Output of a DFT surrogate for possibly hypothetical materials (not calculations)

ML-r2SCAN shifted to the HSE06 gap run on K2Cu3Mg(PO4)3F in P21/m finished: estimated onset above band gap = 0.052 eV